Surrogate-model predictions for known or invented materials (not calculations):

monoclinic Al2Po2Se [Cc, No. 9], temperature: 300 by ML-r²SCAN+rVV10 → average LTC at room temperature excluding isotope scattering, from r2SCAN Boltzmann transport calculations 2.7 W/m·K
triclinic Li2CoGeSe4 [P-1, No. 2] by ML-DFT-HSE06 → estimated electronic band gap 2.5 eV
rhombohedral Ba4BiO6 [R-3c, No. 167], (01-12) surface by ML-DFT-r2SCAN → surface energy σ 0.5 J/m2
monoclinic CaLaBeTaO6 [Pc, No. 7] by ML-GW (G0W0@HSE06) → estimated electronic band gap 6.7 eV